Estimates for ideal, clean interfaces

At the ML-r2SCAN+rVV10 level, a film of monoclinic AlNbO4(110) on hexagonal BaAgSb(0001) shows a separation work of 0.64 J/m². At the ML-r2SCAN+rVV10 level, a film of trirutile MgSb2O6(100) on cubic BP(100) shows a separation work of 3.7 J/m². According to ML-r2SCAN+rVV10, a film of tetragonal CoPt(001) on orthorhombic InPO4(011) (remark: this method failed a lab check: work of separation) has a separation work of 1.75 J/m². At the ML-r2SCAN+rVV10 level, a film of CrB-type TaB(010) on body-centered cubic Mo(100) shows a separation work of 7.98 J/m². At the ML-r2SCAN+rVV10 level, a film of monoclinic Nb2Se3(10-1) on cubic CeO2(111) (remark: this method failed a lab check: work of separation) shows a separation work of 0.64 J/m². At the ML-r2SCAN+rVV10 level, P63/mmc Ta2AlC(0001) on Pm-3m ErMg(100) shows a separation work of 3.34 J/m². According to ML-r2SCAN+rVV10, Cu3Au(111) on TiO2(101) (rutile type) (remark: this method failed a lab check: a work of adhesion's change between two substrates) has an ideal work of separation (W_sep) of 1.18 J/m². According to ML-r2SCAN+rVV10, a film of tetragonal WSi2(101) on orthorhombic FeB(210) has a separation work of 3.35 J/m². At the ML-r2SCAN+rVV10 level, La(001) on BN(110) (zinc blende type) (remark: this method failed its lab check) shows an ideal work of separation (W_sep) of 1.73 J/m². According to ML-r2SCAN+rVV10, a film of hexagonal NbB2(0001) on cubic SrO(100) (remark: this method failed a lab check: work of separation) has a separation work of 1.18 J/m². At the ML-r2SCAN+rVV10 level, a film of cubic ZrIr3(111) on cubic RbAu(110) (remark: this method failed a lab check: work of separation) shows a separation work of 1.58 J/m². At the ML-r2SCAN+rVV10 level, Ce(111) on TaC(110) (rock salt structure) (remark: this method has passed no lab check, and failed one on pairs that react) shows an ideal work of separation (W_sep) of 4.55 J/m². According to ML-r2SCAN+rVV10, a film of MgCu2-type HfMo2(110) on α-V3S(100) has a separation work of 4.35 J/m². According to ML-r2SCAN+rVV10, a film of cementite-type Cr3C(001) on hexagonal ZrNi3(10-11) has a separation work of 5.38 J/m². At the ML-r2SCAN+rVV10 level, Fd-3m ZrMo2(100) on P-62m Pt2Ge(10-10) shows a separation work of 4.86 J/m². At the ML-r2SCAN+rVV10 level, a film of δ-TaNi3(010) on MgCu2-type YPt2(111) shows a separation work of 4.17 J/m². According to ML-r2SCAN+rVV10, a film of face-centered cubic Rh(111) on tetragonal Th2N2Te(101) (remark: this method failed a lab check: work of separation) has a separation work of 1.72 J/m². According to ML-r2SCAN+rVV10, a film of pyrite-type PdAs2(111) on cubic InAs(111)A (remark: this method failed a lab check: work of separation) has a separation work of 1.62 J/m². At the ML-r2SCAN+rVV10 level, a film of tetragonal FeNi(001) on tetragonal PdHg(110) shows a separation work of 2.9 J/m². At the ML-r2SCAN+rVV10 level, a film of C54 RuAl2(001) on rhombohedral AlF3(0001) shows a separation work of 0.88 J/m². At the ML-r2SCAN+rVV10 level, a film of tetragonal TiGa3(001) on α-Li3N(10-10) (remark: this method failed a lab check: work of separation) shows a separation work of 1.98 J/m². At the ML-r2SCAN+rVV10 level, C2/m Pt3Si(10-1) on R-3c LaAlO3(11-20) (remark: this method failed a lab check: work of separation) shows a separation work of 1.95 J/m². According to ML-r2SCAN+rVV10, a film of hexagonal LiO(0001) on hexagonal AlN(0001)B has a separation work of 2.54 J/m². According to ML-r2SCAN+rVV10, La(001) on pseudobrookite-type Ta3N5(011) (remark: this method failed its lab check) has an ideal work of separation (W_sep) of 2.52 J/m². According to ML-r2SCAN+rVV10, a film of cubic PbS(100) on cubic VFeSb(110) has a separation work of 1.61 J/m². At the ML-r2SCAN+rVV10 level, a film of trigonal ZrSe2(0001) on orthorhombic Y3TaO7(110) shows a separation work of 0.49 J/m². According to ML-r2SCAN+rVV10, a film of rhombohedral Y6WO12(10-11) on trigonal AlPO4(0001) has a separation work of 2.49 J/m². At the ML-r2SCAN+rVV10 level, a film of tetragonal Tb2O2Te(101) on orthorhombic YCuS2(001) shows a separation work of 0.87 J/m². According to ML-r2SCAN+rVV10, Cmcm TaB(111) on I-42d CaGeN2(100) (remark: this method failed a lab check: work of separation) has a separation work of 3.57 J/m². According to ML-r2SCAN+rVV10, P42/n Zr3Si(110) on Pnma Ir2Si(010) has a separation work of 4.98 J/m². According to ML-r2SCAN+rVV10, a film of trigonal Ge2Sb2Te5(0001) on SiO2(110) (I-42d) has a separation work of 0.33 J/m². According to ML-r2SCAN+rVV10, Mo(110) on FeB-type TiSi(210) (remark: this method has passed no lab check, and failed one on pairs that react) has an ideal work of separation (W_sep) of 4.12 J/m².